Machine-learning estimates, not calculations

With ML-estimated r2SCAN+rVV10, we obtain for Pbcn W2C(101) on Pmn21 Cu2ZnSiS4(010) (remark: this method failed a lab check: work of separation) a work of interfacial separation of 1.96 J m-2.
Calculations on C2/m Ni3Sn4(20-1) on P6/mmm YbSi2(11-20) with ML-estimated r2SCAN+rVV10 yield a work of interfacial separation of 1.92 J m-2.
With ML-estimated r2SCAN+rVV10, we obtain for SrGa4(112)/Ga4GeO8(001) (remark: this method failed a lab check: work of separation) a work of interfacial separation of 1.31 J m-2.
With ML-estimated r2SCAN+rVV10, we obtain for Ti(0001)/FeNi(001) a work of interfacial separation of 4.88 J m-2.
Calculations on Nb6C5(11-1)/Pt3Ge(211) with ML-estimated r2SCAN+rVV10 yield a work of interfacial separation of 4.02 J m-2.
Calculations on I4/mcm Ta5Si3(110) on P4/nmm InBi(001) with ML-estimated r2SCAN+rVV10 yield a work of interfacial separation of 2.17 J m-2.
Calculations on Fd-3m Ge(100) on I4/mmm Ba3In2O6(001) with ML-estimated r2SCAN+rVV10 yield a work of interfacial separation of 1.63 J m-2.
Calculations on La2Sn2O7(100)/CdP2(100) with ML-estimated r2SCAN+rVV10 yield a work of interfacial separation of 1.78 J m-2.
With ML-estimated r2SCAN+rVV10, we obtain for Fm-3m Ir(111) on Im-3m Ta(100) a work of interfacial separation of 5.82 J m-2.
Calculations on TbTe(100)/RbSmO2(0001) with ML-estimated r2SCAN+rVV10 (remark: this method failed a lab check: work of separation) yield a work of interfacial separation of 0.22 J m-2.
With ML-estimated r2SCAN+rVV10, we obtain for LiGa(111)/cubic CdS(111)B (remark: this method failed a lab check: work of separation) a work of interfacial separation of 1.23 J m-2.
Calculations on tetragonal YSi2(103)/MnGa(001) with ML-estimated r2SCAN+rVV10 yield a work of interfacial separation of 3.3 J m-2.
With ML-estimated r2SCAN+rVV10, we obtain for MnPd(110)/RbTbSe2(0001) (remark: this method failed a lab check: work of separation) a work of interfacial separation of 0.48 J m-2.
With ML-estimated r2SCAN+rVV10, we obtain for CrB(010)/Ti3Al(0001) a work of interfacial separation of 5.1 J m-2.
With ML-estimated r2SCAN+rVV10, we obtain for TiAl3(112)/Zr2Si(101) a work of interfacial separation of 3.02 J m-2.
Calculations on R-3c Al2O3(01-12) on Pa-3 MgTe2(100) with ML-estimated r2SCAN+rVV10 yield a work of interfacial separation of 0.77 J m-2.